Rough figures, taken from calculations and perturbed at random

crystal  symmetry  case  method  remark  result
bixbyite In2O3  -  Sn on the In site beside Sn at an In site  approximate HSE06  -  binding energy (positive if they attract) (Fermi level at mid-gap) -0.6 eV
monoclinic HfO2  P21/c  S on the O site next to a H atom at an interstitial site  approximate HSE06  a level of S_O–H_i may be missing  reaction energy gain for S_O(0) + H_i(-1) → S_O–H_i(-1) 0.57 eV
θ-Al2O3  -  Mg_Al-H_i pair  approximate HSE06  -  energy gain upon Mg_Al(-1) + H_i(+1) → Mg_Al–H_i(0) 1.07 eV
zinc-blende GaP  -  Zn occupying one Ga site next to substitutional N on the P site  approximate HSE06  -  neutral complex dissociation energy -0.21 eV
zinc-blende ZnTe  -  interstitial Ti atoms in the +1 charge state, unpaired electrons: 3  approximate r2SCAN  -  hopping barrier for long-range diffusion (in all three dimensions) 1.22 eV
Sc2O3  Ia-3  Co migration by the interstitial mechanism, bixbyite, charge +1, unpaired electrons: 2  approximate HSE06  -  energy barrier for diffusion (excluding formation) (in all three dimensions) 1.91 eV
hafnon, HfSiO4  -  N on O moving with a neighbouring V_O in charge state +1  approximate r2SCAN  In r2SCAN a form with the empty site further from the guest, or the host further rearranged, lies up to 0.4 eV below the lowest compact form  hopping barrier for long-range diffusion (along [1 0 0]) 2.28 eV
4H-SiC  P63mc  1NN complex of interstitial H with a vacancy on the C sublattice  approximate HSE06  -  binding energy (positive if they attract) (Fermi level at the conduction band's bottom) 1.07 eV
YF3  Pnma  Co(i), q = +3, orthorhombic  approximate r2SCAN  At the highest saddle the closed shell isn't the lowest electronic state; If the spin changes on the way, to 4 unpaired electrons, the barrier in r2SCAN could be as low as 2.11 eV; If the spin changes on the way, to 4 unpaired electrons, the barrier in HSE06 could be as low as 1.87 eV; If the spin changes on the way, to 2 unpaired electrons, the barrier in r2SCAN in the smaller cell could be as low as 2.62 eV  long-range migration barrier (along [0 1 0]) 2.89 eV
GaSb  F-43m  N migration by the interstitial mechanism, zinc-blende, charge -1  approximate r2SCAN  r2SCAN's barrier changed by -0.35 eV from the smaller supercell to the larger, so it may not be converged in the cell's size; The final single points moved r2SCAN's barrier by +0.31 eV, so it depends on the k-points, or on which electronic state a run finds  migration energy (in all three dimensions) 1.18 eV
C  Fd-3m  substitutional O on the C site as a nearest neighbour of a single P atom replacing C  approximate HSE06  -  fixed-charge binding energy (q = -1) 5.17 eV
α-quartz SiO2  -  F at an interstitial site adjacent to S at a site normally held by O  approximate HSE06  S_O–F_i(+3) can rearrange into a lower defect; S_O–F_i(+3) may not be converged; the host may rearrange around S_O–F_i(+3); S_O(+2) may not be converged; the host may rearrange around S_O(+2); F_i(+1) can rearrange into a lower defect; F_i can rearrange into a lower defect  binding energy (positive if they attract) (S_O(+2) + F_i(+1) → S_O–F_i(+3)) 1.74 eV
Hf0.5Zr0.5O2 in hafnia's polar orthorhombic form, with Hf and Zr in alternate (001) planes  -  substitutional Al on the Hf sublattice next to La substituting for Hf  approximate HSE06  the host may rearrange around Al_Hf–La_Hf(0)  transition level above valence band (0/-2) 2.11 eV
AlN  P63mc  interstitial Ta diffusion, wurtzite, charge +2, unpaired electrons: 1  approximate HSE06  -  hopping barrier for long-range diffusion (within the (0 0 1) plane) 1.67 eV
diamond cubic Si  Fd-3m  substitutional Sb on the Si sublattice next to a F_i interstitial  approximate HSE06  -  binding energy (positive if they attract) (Sb_Si(+1) + F_i(-1) → Sb_Si–F_i(0)) 0.74 eV
tetragonal SrTiO3  -  vacancy on the Ti sublattice in the first coordination shell of F occupying one O site  approximate HSE06  sensitive to the host's soft mode; the perfect host can distort, which the reference lacks; F_O–v_Ti can rearrange into a lower defect; v_Ti can rearrange into a lower defect  reaction energy gain for F_O(+1) + v_Ti(-4) → F_O–v_Ti(-3) 1.13 eV